At the ML-r2SCAN+rVV10 with HSE06 band edges level, Ca(111) (Fm-3m) deposited on GeS(100) (Pnma) (remark: this method failed a lab check) shows an n-type SBH of 0.48 eV.

At the ML-r2SCAN+rVV10 with HSE06 band edges level, DyH2(110) (Fm-3m) deposited on BaZrO3(100) (Pm-3m) (remark: this method failed a lab check; 4f levels left out) shows an n-type SBH of 0.34 eV.

At the ML-r2SCAN+rVV10 with HSE06 band edges level, NbAs(001) (I41md) deposited on MnS(100) (Fm-3m) (remark: this method failed a lab check) shows an n-type SBH of 1.17 eV.

According to ML-r2SCAN+rVV10 with HSE06 band edges, Ti(0001) (P63/mmc) deposited on CaS(100) (Fm-3m) (remark: this method failed a lab check) has an n-type SBH of 0.16 eV.

At the ML-r2SCAN+rVV10 with HSE06 band edges level, ZrB2(0001) (P6/mmm) deposited on WSe2(0001) (P63/mmc) (remark: this method failed a lab check) shows an n-type SBH of 0.55 eV.

At the ML-r2SCAN+rVV10 with HSE06 band edges level, Cu3Al(100) (Pmmn) deposited on La3TaO7(001) (Cmcm) (remark: this method failed a lab check) shows an n-type SBH of 1.67 eV.

According to ML-r2SCAN+rVV10 with HSE06 band edges, Pm-3m FeRh(110) on P4mm BaTiO3(110) (remark: this method failed a lab check) has an n-type SBH of 0.08 eV.

At the ML-r2SCAN+rVV10 with HSE06 band edges level, PtIn2(111) (Fm-3m) deposited on SiS2(110) (Ibam) (remark: this method failed a lab check) shows an n-type SBH of 0.76 eV.